## VCrMn2 (space group R-3m)
ML-r²SCAN results
bulk modulus of elasticity: 90 GPa

## TlCO3 (space group Pnma)
ML-r²SCAN results
bulk modulus of elasticity: 36 GPa

## Gd8Zr8Cu7Ni (space group P-1)
ML-r²SCAN results
bulk modulus of elasticity: 76 GPa

## ordered In0.5Al0.5Se (space group Cm)
ML-r²SCAN results
energy spacing of the two uppermost valence bands: 1.055 eV

## Ca2Ni3GeAl4 (space group P21/c)
ML-r²SCAN results
optical absorption per unit volume of a small spherical particle in water between 700 and 1350 nm: 5.09 μm²/μm³

## LaCaMg (space group I4mm)
ML-r²SCAN results
min. plasma freq.: 1.97 eV

## ScAl3 (space group I4/mmm)
ML-r²SCAN results
F_vib including zero-point energy at 100 K: 43.5 meV atom⁻¹

## BaAu4Co2 (space group I4/mmm)
ML-r²SCAN results
ε″ (interband, 1.5 eV): 26.2

## C30H22Mn2Cl4O10 (space group P-1)
ML-r²SCAN+rVV10 shifted to the HSE06 gap results
Abbe's number: 24.0

## Au7Ge (space group Fm-3m)
ML-r²SCAN results
reflectivity at 550 nm: 66.0 %

## BaHf3Fe4 (space group R-3m)
ML-r²SCAN results
DOS at EF: 0.77 per eV per atom

## cesium disulfate (space group C2/c)
ML-r²SCAN results
ionic permittivity: 3.42

## PdTi4Ru5 (space group P1)
ML-r²SCAN results
Young's modulus: 253 GPa

## La4ScAl6Ge4 (space group P2/m)
ML-r²SCAN results
rms Fermi velocity ⟨v_F²⟩^(1/2): 4.09 ×10⁵ m/s

## Tb7FeI12 (space group R-3)
ML-r²SCAN+rVV10 shifted to the HSE06 gap results
n(589 nm): 2.53

## Li2Zn5Ge3 (space group Pnma)
ML-r²SCAN results
αs (opaque sample): 42.8 %

## Ca8AgBi5 (space group I-4)
ML-r²SCAN shifted to the HSE06 gap+SOC results
photovoltaic efficiency limit of a 0.5 μm film from direct optical transitions: 17.0 %

## TiTaAu6 (space group P63/mmc)
ML-r²SCAN results
ε″ (interband, 1.5 eV): 26.6

## Cu2BaTe (space group P-6m2)
ML-r²SCAN results
cohesive energy (E_coh): 3.65 eV/atom

## ordered Al2.5Ga0.5Cu2 (space group P4/mmm)
ML-r²SCAN results
reflectivity at 550 nm: 76.4 %

## CsGaTeS (space group Cc)
ML-r²SCAN+rVV10 shifted to the HSE06 gap results
direct absorption edge (α = 1 μm⁻¹): 3.27 eV

## ordered AlSb0.5As0.5 (space group I-42d)
ML-r²SCAN+rVV10 and r²SCAN results
unsigned hydrostatic piezo coefficient dh: 0.00 pC/N

## Sb2TeSe2 (space group R3m)
ML-r²SCAN+rVV10 results
highest LO phonon frequency at Γ: 199 cm^-1

## MnSc2Au4Zn (space group R-3m)
ML-r²SCAN results
ε″ (interband, 0.5 eV): 103